Rough figures, taken from calculations and perturbed at random.

Based on approximate hybrid DFT (HSE06), the trap level Et − Ev (+2/+1) for the complex formed by a substitutional tungsten impurity at the hafnium site and an oxygen-site vacancy in hafnium zirconium oxide HfZrO₄ (#7, ordered mixed crystal) is estimated at about 3.26 eV.
Using approximate hybrid DFT (HSE06), we find that the trap level Et − Ev (0/−1) for the complex formed by a substitutional phosphorus impurity at the silicon site and a silicon-on-hafnium antisite defect in zircon-type HfO₄Si is about 4.97 eV.
We report the approximate PBE0 trap level Et − Ev (0/−1) for the complex formed by a substitutional hafnium impurity at the aluminum site and a substitutional lanthanum impurity at the aluminum site in alpha-Al₂O₃ as 7.82 eV.
For the complex formed by a substitutional fluorine impurity at the oxygen site and a substitutional germanium impurity at the aluminum site in corundum (Al₂O₃), the trap level Et − Ev (+2/0) expected from approximate PBE0 is 5.47 eV.
For the complex formed by a substitutional nitrogen impurity at the oxygen site and an oxygen-site vacancy in hafnon (HfO₄Si), the trap level Et − Ev (+3/+2) at the approximate DFT (r2SCAN) level of theory is about 0.47 eV.
